crystal & symmetry & method & result \\
\hline
Cr1 Pt6 Rh5 & Immm & ML-r2SCAN meta-GGA & 550 nm reflectance 75.4 % \\
Ca1 Te2 Y1 & Fd$\bar{3}$m & ML-r2SCAN meta-GGA & speed of sound (transverse waves) 2.41 km s⁻¹ \\
Mg2 O7 Ta2 & C2/c & ML-r2SCAN shifted to the HSE06 gap & 589 nm birefringence 0.059 \\
In2AlCrO6 & R3 & ML-r2SCAN+U & first-order pressure coefficient of the electronic gap 10 meV/GPa \\